{"formula": "amorphous Zr39Nb32Hf29 oxide", "xc": "ML-r2SCAN with HSE06's shift", "remark": "a learned potential made the glass; this method failed a lab check", "predicted Tauc-plot optical bandgap [eV]": 4.39}
{"formula": "SiZrAlOxNy glass (Si:Zr:Al = 45:35:20, O:N = 33:67)", "xc": "ML-r2SCAN with HSE06's shift", "remark": "a learned potential made the glass; this method failed a lab check", "predicted Tauc-plot optical bandgap [eV]": 3.48}